Rough figures, taken from calculations and perturbed at random.

The entry for Zr interstitial migration in orthorhombic Si2N2O (charge state +2, unpaired electrons: 2) records the approximate DFT-r2SCAN upper bound on the migration barrier (within the (1 0 0) plane) as 4.63 eV.
Modelling W interstitial migration in rutile TiO2 (charge state +6) with approximate DFT-r2SCAN, one finds that the upper bound on the migration barrier (in all three dimensions) is about 1.70 eV.
Approximate DFT-r2SCAN puts the upper bound on the migration barrier (in all three dimensions) for Hf migration by the interstitial mechanism in TiO2 (P42/mnm, rutile, charge +4) (remark: In r2SCAN a form with the displaced host atom further from the guest, or the host further rearranged, lies up to 0.6 eV below the lowest compact form) at 1.45 eV.
In this work, the upper bound on the migration barrier (in all three dimensions) for Ca interstitial migration in orthorhombic YF3 (charge state +2) at the approximate DFT-r2SCAN level is 1.96 eV.
We report the approximate DFT-r2SCAN upper bound on the migration barrier (within the (0 1 0) plane) for W migration by the interstitial mechanism in HfO2 (Pca21, polar orthorhombic, charge +6) as about 2.56 eV.
In the approximate DFT-r2SCAN description of Sb interstitial migration in ordered zinc-blende InGaAs2 (charge state +1) (remark: The search reached its limit of time before it had tried every likely hop, so a lower path is likelier than usual), the upper bound on the migration barrier (in all three dimensions) is about 1.37 eV.
In approximate DFT-r2SCAN, the upper bound on the migration barrier (in all three dimensions) associated with F interstitial migration in zircon-type HfSiO4 (charge state +1) is about 2.20 eV.
Approximate DFT-r2SCAN puts the upper bound on the migration barrier (in all three dimensions) for the C–vacancy pair moving on the O sublattice in zircon-type HfSiO4 (charge state -2) (remark: At the highest saddle the closed shell isn't the lowest electronic state) at about 4.1 eV.
Going by approximate DFT-r2SCAN, the upper bound on the migration barrier (in all three dimensions) for Cl interstitial migration in ordered zinc-blende InGaAs2 (charge state +1) should be 1.32 eV.
Checked the approximate DFT-r2SCAN upper bound on the migration barrier (in all three dimensions) for Zn migration by the interstitial mechanism in YF3 (Pnma, orthorhombic, charge +2) and got about 2.0 eV.
For reference, the approximate DFT-r2SCAN upper bound on the migration barrier (in all three dimensions) for Al interstitial migration in bulk 2H-WSe2 (charge state +1) is 3.3 eV.
With the approximate DFT-r2SCAN functional, the upper bound on the migration barrier (in all three dimensions) for He interstitial migration in garnet Y3Al5O12 (charge state 0) works out to about 1.38 eV.
In the case of the Sn–vacancy pair moving on the Ga sublattice in wurtzite GaN (charge state -2), the upper bound on the migration barrier (in all three dimensions) from approximate DFT-r2SCAN is 2.2 eV.
For the Hf–vacancy pair moving on the Al sublattice in θ-Al2O3 (charge state -2), the approximate DFT-r2SCAN upper bound on the migration barrier (within the (1 0 0) plane) is 3.0 eV.
With exchange and correlation described by approximate DFT-r2SCAN, the upper bound on the migration barrier (in all three dimensions) for Ni interstitial migration in ordered zinc-blende InGaAs2 (charge state +1, unpaired electrons: 1) (remark: The search reached its limit of time before it had tried every likely hop, so a lower path is likelier than usual) is about 0.80 eV.
The table lists the approximate DFT-r2SCAN upper bound on the migration barrier (in all three dimensions) for Mn interstitial migration in α-quartz GeO2 (charge state +2, unpaired electrons: 5) as about 1.70 eV.
